Surrogate-model predictions

Formula; Functional; Remark; Work of separation [J/m²]
I4/mmm TiGa3(112) on Pmmn Cu3Al(001); ML-r2SCAN+rVV10; -; 2.67
film of tetragonal Zr2Si (101) on B2 HoRh (111); ML-r2SCAN+rVV10; -; 3.67
film of hexagonal Ti2AlC (0001) on fcc Pt (111); ML-r2SCAN+rVV10; -; 6.19
film of cubic ScPt (110) on rhombohedral TlBiS2 (10-14); ML-r2SCAN+rVV10; this method failed a lab check: work of separation; 1.97
Fm-3m HfB12(111) on P-3c1 Mg4Ta2O9(0001); ML-r2SCAN+rVV10; this method failed a lab check: work of separation; 0.94
C2/m TaAs2(10-1) on P42/mnm TiO2(110); ML-r2SCAN+rVV10; this method failed a lab check: work of separation; 0.43
film of cubic CdTe (100) on cubic SrTe (100); ML-r2SCAN+rVV10; -; 0.6
film of B2 ErMg (100) on zinc-blende BeTe (110); ML-r2SCAN+rVV10; this method failed a lab check: work of separation; 1.59
film of bcc Ta (110) on rhombohedral LaCuO3 (10-14); ML-r2SCAN+rVV10; -; 6.2
film of rock-salt LiI (100) on tetragonal Cu2ZnSiTe4 (001); ML-r2SCAN+rVV10; -; 0.45
film of rhombohedral SrCeN2 (10-14) on rhombohedral BaTiF6 (10-10); ML-r2SCAN+rVV10; -; 0.83
P6/mmm LaGa2(0001) on Pm-3m NdZn(100); ML-r2SCAN+rVV10; -; 2.47
P63/mmc Ru(10-11) on Pnma BaBr2(001); ML-r2SCAN+rVV10; this method failed a lab check: work of separation; 0.91
Rh(111) on NiSi2(111) (fluorite structure); ML-r2SCAN+rVV10; this method has passed no lab check, and failed one on pairs that react; 4.29
film of anti-ThCr2Si2-type La2BiO2 (103) on monoclinic HfSe3 (10-1); ML-r2SCAN+rVV10; this method failed a lab check: work of separation; 0.89
film of monoclinic Cu2SiS3 (010) on spinel ZnAl2S4 (110); ML-r2SCAN+rVV10; -; 0.66